Estimates, from a fitted model

# ML-estimated bandgap [eV]
Ba2EuAg0.93Li0.93Se2O2: 1.6
K3Ce0.05Y0.95P2O8: 7.6
Ga0.75Al0.25Br3: 4.5
AgPb4IO4: 2.5
CsEr0.1Ho0.9ZnTe3 (#63): 1.7
Nb2Ag3CuSe12: 1.1
Li6Eu3Si3H4S14: 2.6
BaEr2Ge3O10: 5.0
RbTb9(Mg2Se9)2: 2.1
K3YCl6: 6.5
RbCuSbO4: 2.3
Sr0.2Zn0.8SnS2: 2.0
ErFeW3O9: 1.0
barium orthogermanate (Ba2GeO4): 5.1
BaPrAuS3: 2.3
SrTa0.98Nb0.02O2N (#140): 2.1
PrSn3Se5.9S0.1: 0.78
Cu2CdGeS0.13Se3.87 (#31): 1.3
Cs3BAs2: 1.9
La2C2Cl4Te: 3.1
Mg0.01Zn0.99Se: 2.7
HgBI5: 2.6
CsAu0.9In0.1I3 (I4/mmm): 1.1
TiCu3AgS4: 1.6